Output of a DFT surrogate (not simulated directly).

ML-r²SCAN run on rhombohedral RbPaHgAs4 [R-3m] finished: E_form = -0.57 eV/atom
ML-r²SCAN run on monoclinic Ba3Zn2WO8 [C2] (remark: without LO-TO splitting) finished: highest optical phonon frequency at Γ = 811 1/cm
ML-r²SCAN run on monoclinic SrLa7Cu4Sn4O24 [Pm], neutral vacant O site, O-rich conditions finished: defect formation enthalpy ΔH_f = 2.14 eV
ML-r²SCAN run on TiPt8/ZnSe(110) interface finished: interface energy = 1.01 J/m2
ML-r²SCAN run on LiSc4Ru2Pt [P31m] finished: E_form = -0.63 eV/atom
an ML model of the study of adsorption in HSE06 (starting from r²SCAN's structures) run on orthorhombic Ca(BrO3)2(010) [Fdd2] finished: energy of adsorption of H2O from the Heyd–Scuseria–Ernzerhof (HSE06) functional = -0.95 eV
ML-r²SCAN+rVV10 with HSE06 band edges run on trigonal hafnium(IV) selenide [P-3m1], Nb incorporated on the Hf sublattice, growth conditions giving the lowest defect formation energy (remark: further charges may be stable) finished: E_form (E_F at midgap) = 0.69 eV
ML-r²SCAN run on tetragonal Ba2GaTaO6 [I41/amd] finished: effective mass (holes) = 1.84 m_0